Estimates, from a fitted model

# ML-estimated bandgap [eV]; ML-estimated average atomic volume [Å³ per atom]; ML-estimated thermal conductivity k [W/mK]; ML-estimated θ_D [K]
SrNb2P2O11 | 3.46, 13.42, 2.06, 459
I0.7Ag0.3Br2 | 1.88, 34.6, 0.51, 107
Pna2_1 CsSr2V3O10 | 2.76, 16.39, 1.18, 321
Au0.17O0.83Sb | 1.23, 19.57, 1.63, 229
ZnSiSrO4 | 5.81, 13.59, 2.29, 443
BaSe0.8Pt0.2 | 2.31, 34.8, 1.67, 187
Eu3Mn0.2Fe4.8O12 | 1.94, 12.21, 4.33, 446
Sr3Y2O5Br2 | 5.11, 19.07, 2.17, 326
In2SiTe3 | 0.71, 31.5, 0.67, 145
KV4Ag8.8Rb2.2O16 | 2.30, 15.60, 0.64, 218
I-42m K2SrGeS4 | 3.79, 26.0, 1.35, 245
La2NaNbO6 | 3.98, 13.87, 1.96, 389
ZnY2Te4 | 0.97, 32.0, 1.37, 194
P2_12_12_1 BaNdAlO4 | 5.71, 14.47, 1.90, 415
Rb2ZrNa2S4 | 3.43, 29.5, 0.92, 196
Al2HgGe9Bi6Te22 | 0.47, 30.2, 0.55, 163
I-42d InAl(CuTe2)2 | 1.44, 28.2, 2.98, 211
ZnBiTe2F | 0.61, 25.4, 0.92, 167
GdAl3Bi4O12 | 3.73, 13.08, 1.57, 365
TiIr0.9Rh0.1Sb | 1.82, 18.78, 8.7, 302
LaCdS2Cl | 2.60, 23.9, 1.07, 244
RbAlSn2S6 | 2.71, 26.3, 0.93, 219
CsK1.98Na0.02Sb | 1.07, 40.3, 0.56, 148
OCuS0.4Si1.6 | 1.64, 15.44, 3.75, 395
Ga0.47In0.53P0.76Sb0.24 | 1.39, 24.6, 6.4, 310
GeHg2Te4 | 0.57, 31.5, 0.67, 145
Ca3In0.8Ga1.2As4 | 1.11, 24.4, 1.44, 278
SrAg2SnS4 | 1.59, 23.6, 0.63, 196
TaAg3S4 | 2.61, 25.0, 0.99, 157
AsPFe | 0.22, 14.00, 13.1, 604
Cu0.09Ag0.91InTe2 | 0.97, 32.5, 1.40, 161
Cs2LiGdCl6 | 6.20, 29.2, 0.80, 193